Estimated by a model fitted to DFT

{"formula": "c-Si", "case": "Ag–B defect pair (Ag_Si–B_Si)", "xc": "surrogate HSE06", "remark": "shallow levels aren't counted", "transition level above valence band (+1/0) [eV]": 0.08}
{"formula": "2H-MoS2", "case": "Al–Cl defect pair (Al_Mo–Cl_S)", "xc": "estimated HSE06", "remark": "shallow levels aren't counted", "transition level above valence band (-1/-2) [eV]": 0.81}
{"formula": "alpha-CaF2", "case": "La–Sc defect pair (La_Ca–Sc_Ca)", "xc": "ML-HSE06", "remark": "shallow levels aren't counted", "transition level above valence band (+2/+1) [eV]": 7.61}
{"formula": "HfZrO4", "sg": "#7", "case": "Sc–F defect pair (Sc_Hf–F_i), chemically ordered alloy", "xc": "ML-estimated HSE06", "remark": "shallow levels aren't counted", "transition level above valence band (0/-2) [eV]": 1.45}
{"formula": "HfO2", "sg": "#29", "case": "complex formed by a substitutional Cu impurity at the Hf site and interstitial vanadium", "xc": "estimated HSE06", "remark": "shallow levels aren't counted", "transition level above valence band (-3/-4) [eV]": 5.48}
{"formula": "cubic GaAs", "case": "Ni–O defect pair (Ni_i–O_i)", "xc": "ML-HSE06", "remark": "shallow levels aren't counted", "transition level above valence band (+2/+1) [eV]": 0.01}
{"formula": "bixbyite In2O3", "sg": "#206", "case": "I–W defect pair (I_O–W_In)", "xc": "estimated HSE06", "remark": "shallow levels aren't counted", "transition level above valence band (+3/+2) [eV]": 2.25}
{"formula": "beta-Si3N4", "case": "B–Be defect pair (B_Si–Be_Si)", "xc": "ML-predicted HSE06", "remark": "shallow levels aren't counted", "transition level above valence band (+1/0) [eV]": 0.16}
{"formula": "CuAu-I ordered InGaAs2", "sg": "#115", "case": "Sc–vacancy defect pair (Sc_Ga–V_In), chemically ordered alloy", "xc": "surrogate HSE06", "remark": "shallow levels aren't counted", "transition level above valence band (0/-1) [eV]": 0.14}
{"formula": "zinc-blende AlAs", "sg": "F-43m", "case": "Sc on Al's site next to interstitial Mn", "xc": "ML-HSE06", "remark": "shallow levels aren't counted", "transition level above valence band (+2/+1) [eV]": 0.48}
{"formula": "4H-SiC", "case": "Sc–O defect pair (Sc_Si–O_i)", "xc": "ML-HSE06", "remark": "shallow levels aren't counted", "transition level above valence band (0/-1) [eV]": 1.07}
{"formula": "cassiterite (SnO2)", "case": "Br–Fe defect pair (Br_O–Fe_Sn)", "xc": "surrogate HSE06", "remark": "shallow levels aren't counted", "transition level above valence band (+3/+2) [eV]": 0.33}
{"formula": "wurtzite AlN", "sg": "#186", "case": "N–Si defect pair (N_Al–Si_Al)", "xc": "ML-estimated HSE06", "remark": "shallow levels aren't counted", "transition level above valence band (+2/+1) [eV]": 1.68}
{"formula": "cubic ZnSe", "case": "Li–Mg defect pair (Li_Zn–Mg_Zn)", "xc": "ML-estimated HSE06", "remark": "shallow levels aren't counted", "transition level above valence band (0/-1) [eV]": 0.01}
{"formula": "corundum (Al2O3)", "case": "Cl–O defect pair (Cl_i–O_i)", "xc": "surrogate HSE06", "remark": "shallow levels aren't counted", "transition level above valence band (+2/+1) [eV]": 0.89}
{"formula": "ceria (CeO2)", "case": "C–Cd defect pair (C_Ce–Cd_Ce)", "xc": "ML-HSE06", "remark": "shallow levels aren't counted", "transition level above valence band (+3/+2) [eV]": 0.37}
{"formula": "zinc-blende ZnS", "sg": "F-43m", "case": "In on Zn's site next to Re on Zn's site", "xc": "surrogate HSE06", "remark": "shallow levels aren't counted", "transition level above valence band (+2/+1) [eV]": 1.95}
{"formula": "C", "sg": "#227", "case": "In–Co defect pair (In_C–Co_i)", "xc": "surrogate HSE06", "remark": "shallow levels aren't counted", "transition level above valence band (+1/0) [eV]": 0.75}
{"formula": "wurtzite ZnO", "case": "Sn–Mn defect pair (Sn_Zn–Mn_i)", "xc": "estimated HSE06", "remark": "shallow levels aren't counted", "transition level above valence band (+1/0) [eV]": 2.33}
{"formula": "alpha-quartz SiO2", "sg": "P3221", "case": "interstitial Li next to interstitial O", "xc": "estimated HSE06", "remark": "shallow levels aren't counted", "transition level above valence band (+1/0) [eV]": 2.7}
{"formula": "zinc-blende SiGe", "sg": "#216", "case": "Ba–P defect pair (Ba_Ge–P_Si), chemically ordered alloy", "xc": "ML-estimated HSE06", "remark": "shallow levels aren't counted", "transition level above valence band (0/-1) [eV]": 0.66}
{"formula": "zinc-blende CdTe", "case": "In–Ti defect pair (In_Cd–Ti_Cd)", "xc": "ML-HSE06", "remark": "shallow levels aren't counted", "transition level above valence band (+2/+1) [eV]": 0.55}
{"formula": "wurtzite BeO", "case": "silver-for-beryllium substitution paired with the fluorine interstitial", "xc": "ML-predicted HSE06", "remark": "shallow levels aren't counted", "transition level above valence band (+1/0) [eV]": 0.94}
{"formula": "HfSiO4", "sg": "I41/amd", "case": "Ga on Hf's site next to interstitial F", "xc": "estimated HSE06", "remark": "shallow levels aren't counted", "transition level above valence band (+1/0) [eV]": 0.25}
{"formula": "wurtzite GaN", "sg": "#186", "case": "Be–Mo defect pair (Be_Ga–Mo_Ga)", "xc": "ML-HSE06", "remark": "shallow levels aren't counted", "transition level above valence band (+1/0) [eV]": 1.99}
{"formula": "2H-WS2", "sg": "#194", "case": "Be–Fe defect pair (Be_W–Fe_W)", "xc": "estimated HSE06", "remark": "shallow levels aren't counted", "transition level above valence band (-1/-2) [eV]": 0.78}
{"formula": "cubic Sc2O3", "sg": "Ia-3", "case": "Zr on Sc's site next to interstitial Na", "xc": "ML-predicted HSE06", "remark": "shallow levels aren't counted", "transition level above valence band (+2/0) [eV]": 4.81}
{"formula": "cubic Y2O3", "case": "In–Sb defect pair (In_Y–Sb_Y)", "xc": "estimated HSE06", "remark": "shallow levels aren't counted", "transition level above valence band (+2/0) [eV]": 3.21}
{"formula": "2H-WSe2", "sg": "#194", "case": "Cd–K defect pair (Cd_W–K_W)", "xc": "estimated HSE06", "remark": "shallow levels aren't counted", "transition level above valence band (+1/0) [eV]": 0.21}
{"formula": "ZrSiO4", "sg": "I41/amd", "case": "Al on Zr's site next to Zn on Zr's site", "xc": "surrogate HSE06", "remark": "shallow levels aren't counted", "transition level above valence band (0/-1) [eV]": 0.9}
{"formula": "romarchite (SnO)", "case": "Mg–P defect pair (Mg_Sn–P_O)", "xc": "surrogate HSE06", "remark": "shallow levels aren't counted", "transition level above valence band (0/-1) [eV]": 0.32}
{"formula": "monoclinic ZrO2", "case": "complex formed by a substitutional Nb impurity at the Zr site and interstitial vanadium", "xc": "ML-HSE06", "remark": "shallow levels aren't counted", "transition level above valence band (-1/-2) [eV]": 5}